crystal; symmetry; system; method; remark; result
monoclinic Zr₂NaN₃(10-1) surface; C2/m; -; ML-r2SCAN meta-GGA; -; surface energy 1.13 J/m2
SrVNbIr2; I-4m2; -; ML-r2SCAN meta-GGA; -; bulk modulus B 139 GPa
tetragonal CuRe; P4/mmm; Cu–Re antisite pair, charge: 0; ML-r2SCAN meta-GGA; -; formation energy of a close antisite pair 0.74 eV
monoclinic PdN₂O₂F₄(10-1) surface; C2/m; -; ML-r2SCAN+rVV10; -; surface energy 0.24 J/m2
orthorhombic Ir₄Cd₂TiS₁₀; Cccm; Pd at the Ti position, in the growth that favours it most; ML-r2SCAN with HSE06 band edges; further charges may be stable; formation energy with the Fermi level at midgap 1.11 eV
NdSb(100) (Fm-3m)/Cs₂HgO₂(001) (I4/mmm) stack; -; -; ML-r2SCAN+rVV10; this method failed a lab check; interface separation energy 0.23 J/m2
iron-yttrium-silicon glass (71 at.% Fe, 15 at.% Y and 14 at.% Si); -; -; ML-r2SCAN meta-GGA; "a learned potential made the glass; the modulus is about 15% above a fully relaxed glass's"; modulus of elasticity 108 GPa
hafnium-arsenic-tellurium glass (9 at.% Hf, 33 at.% As and 58 at.% Te); -; -; ML-r2SCAN with HSE06's shift; "a learned potential made the glass; this method failed a lab check"; predicted band gap energy by the Tauc method 0.80 eV
monoclinic Ti₃CrTe₆; C2/m; -; ML-r2SCAN+rVV10; -; Drude plasma energy ħΩ_p 1.69 eV
Fe(110)/YF₃(010) interface; -; -; ML-r2SCAN+rVV10; this method failed a lab check; work of interfacial separation per unit area 0.56 J/m2
orthorhombic TiHfO; Cmmm; -; ML-r2SCAN meta-GGA; -; shear modulus G 115 GPa
orthorhombic PtVSi; Pnma; interstitial Si diffusion, path: the easiest; ML-r2SCAN on a learned potential's paths; -; migration energy barrier 0.97 eV
Zn₀.₈₁₂₅Mg₀.₁₈₇₅Se₀.₄₃₇₅Te₀.₅₆₂₅–InAlSb (In content 62.5%) heterointerface, strained to ZnTe (001); -; -; ML-HSE06 + SOC; this method failed a lab check; conduction band discontinuity ΔE_c (positive if higher in the second layer) 0.03 eV
NiAl(111) (Pm-3m)/CdTe(110) (F-43m) stack; -; -; ML-r2SCAN+rVV10; this method failed a lab check; interface separation energy 1.50 J/m2
rhombohedral Tc₃Th₈Te₄Se; R-3m; neutral Th vacancy, Th-rich; ML-r2SCAN+rVV10; -; formation energy E_f 3.04 eV
zirconium-tellurium-selenium glass (19 at.% Zr, 73 at.% Te and 8 at.% Se); -; -; ML-r2SCAN meta-GGA; a learned potential made the glass; dielectric constant κ (static) 27.3
tetragonal CrBe₃O₆; P-42₁m; -; ML-r2SCAN+rVV10; -; predicted energy band gap 2.34 eV
orthorhombic BiAu₂Cs₄Sb; Amm2; -; ML-r2SCAN meta-GGA; -; m_h* 1.85 m0
Ta₁₃.₇Ge₁₂.₄Ti₇.₄O₅₁.₉N₁₄.₆ glass; -; -; ML-r2SCAN meta-GGA; a learned potential made the glass; predicted band gap including tail states 2.49 eV
monoclinic Ba₄GeN₄; P2₁/c; neutral N vacancy, N-rich; ML-r2SCAN meta-GGA; -; formation energy E_f 1.30 eV
AlSb–In₀.₅₆₂₅Al₀.₄₃₇₅As₀.₈₇₅Sb₀.₁₂₅ heterointerface, strained to GaSb (001); -; -; ML-HSE06 + SOC; this method failed a lab check; valence band discontinuity ΔE_v (positive if higher in the first layer) 0.20 eV
Na contact on AlN(10-10); -; -; ML-r2SCAN meta-GGA; -; specific interfacial energy 1.91 J/m2
indium-silver-tellurium-selenium glass (37 at.% In, 6 at.% Ag, 17 at.% Te and 40 at.% Se); -; -; ML-r2SCAN+rVV10; a learned potential made the glass; E_form -0.43 eV/atom
monoclinic Cd₂TeS; C2; neutral S vacancy, S-rich; ML-r2SCAN meta-GGA; -; formation energy E_f 2.83 eV